Machine-learning estimates, not calculations

crystal; space group; system; functional; remark; result
ferroelectric orthorhombic HfO2; -; selenium on the oxygen site beside a cadmium atom occupying a hafnium site; estimated HSE06; shallow levels aren't counted; 0/-2 charge-state transition energy above the VBM 2.33 eV
monoclinic ZrO2; P21/c; one Re atom in place of a host Zr atom as a nearest neighbour of Mg on the Zr sublattice; estimated HSE06; shallow levels aren't counted; 0/-1 charge-state transition energy above the VBM 3.23 eV
wurtzite AlN; -; Li occupying one Al site immediately neighbouring Nb at a site normally held by Al; surrogate HSE06; shallow levels aren't counted; transition level above valence band (-1/-2) 4.95 eV
4H-SiC; -; Cl on C's site next to N on C's site; ML-HSE06; shallow levels aren't counted; E(+2/+1) − E_VBM 2.17 eV
corundum (Al2O3); -; nearest-neighbour pair of Lu at a site normally held by Al and the Cr interstitial; ML-estimated HSE06; shallow levels aren't counted; ε(+1/0) referenced to the valence band edge 5.16 eV
alpha-GaN; -; Fe_i interstitial beside a F interstitial; surrogate HSE06; shallow levels aren't counted; thermodynamic charge transition level (+1/0) from the valence band 1.49 eV